ML estimates for real and hypothetical materials (not simulated directly)

## LiRu2Ag [P3m1]
ML-r²SCAN results
magnitude of the spin polarisation P at the Fermi energy: 3.6 %

## CsNi2Te4 [P2/m]
ML-r²SCAN results
magnitude of the spin polarisation P at the Fermi energy: 6.0 %

## Y-Ni-In compound YNiIn5 [P4/mmm]
ML-r²SCAN results
magnitude of the spin polarisation P at the Fermi energy: 2.7 %

## MgCr9Bi5As5 [P3m1]
ML-r²SCAN results
magnitude of the spin polarisation P at the Fermi energy: 3.6 %